Estimates, from a fitted model

Columns: ML-estimated Vickers hardness [GPa]; ML-estimated Debye temperature [K]; ML-estimated modulus of elasticity [gigapascals]; ML-estimated bulk modulus [GPa]; ML-estimated formation enthalpy per atom [eV/at.]
BaCaGe = 1.8 220 45.1 32 -0.65
CeB2 (space group P6/mmm) = 13 550 267 140 -0.71
Ba0.95Pb0.05Ga2GeSe6 = 4.0 210 49.9 37 -1.0
Pd5CoSc2B = 6.4 300 167 170 -0.72
Ir9As4B2 = 9 250 200 260 -0.21
AuAlSm = 5.2 240 106 90 -0.79
Ag0.93Cd0.07 = 1.6 220 83 100 0.00
Al4LaNaSe8 = 3.0 230 45.6 33 -1.3
Cu2Cs = 1.5 130 23.6 21 0.12
RhZn3 = 3.0 340 141 130 -0.36
PrErB4 = 12 570 291 150 -0.67
Ti5Ga0.6Ge2.4 = 10 450 203 130 -0.67
Ti2Sn0.07Al0.93Bi = 4.4 280 121 100 -0.39
LaNaGeSe4 = 2.0 190 37.2 28 -1.3
Cu4N = 3.5 300 119 120 0.20
Sc2Pt4Pd2Si (space group Fm-3m) = 5.6 280 204 200 -1.0
Ga2MgGe2 = 3.3 280 71 60 -0.15
VNbTiZrHfC5 = 28 650 429 240 -0.8
ClSi6 = 6.0 460 97 65 -0.22
B0.44Si0.66Rh = 13 450 259 230 -0.62
Hf0.86Zr0.14 = 2.1 240 134 110 -0.07
Ge11Mn2Ni15Sm = 5.8 350 160 150 -0.38
Sm2CdO4 = 5.8 340 125 130 -3.0
EuHS = 2.8 280 76 46 -1.6